# Predictions of a model fitted to DFT

compound  functional  remark  effective work function [eV]
amorphous ZrO2/Sc3Ti interface, with 7 interfacial O atoms per nm²  ML-DFT (r2SCAN)  a learned potential made the glass; this method failed a lab check  3.51
amorphous ZrO2/largely disordered Ti3Hf interface, with 2 interfacial O atoms per nm²  ML-DFT (r2SCAN)  a learned potential made the glass; this method failed a lab check  3.53
crystalline HfPtC2 on amorphous Al2O3 with 7 O/nm² between them  ML-DFT (r2SCAN)  a learned potential made the glass; this method failed a lab check  4.60
amorphous HfO2/Zn3Ba interface  ML-DFT (r2SCAN)  a learned potential made the glass; this method failed a lab check  3.28